A fitted model's guesses for known or invented materials

* C2N2Nb7Rh6Y2 (P2): ML-DFT-r2SCAN bulk resistivity × electron mean free path 24.4 ×10⁻¹⁶ Ω m²
* AuLa3O6 (P2/m), temp. 300 K: ML-DFT-r2SCAN median MFP of heat-carrying phonons 17.1 nm
* F6OSr4 (C2/c): ML-r2SCAN+U shifted to the HSE06 gap estimated onset energy in excess of the band gap Eg 0.180 eV
* Ag2F15HoNi3Pd (P21/m): ML-r2SCAN+U separation of the two highest valence bands in the VBM spin channel 0.006 eV
* cubic LiBr(100)/cubic CaS(100) interface, lattice match 2: ML-r2SCAN+rVV10 shortest interfacial contact distance 2.48 Å
* AgBaF4 (C2/c): ML-DFT-r2SCAN elastic tensor component C13 36 GPa
* CoGe2Hf2Ir (Pm): ML-r2SCAN+SOC spin-splitting strength α in the conduction band 0.0845 eV Å
* ordered LaSn0.5Si1.5 (Fmmm): ML-DFT-r2SCAN density 5.57 g/cm3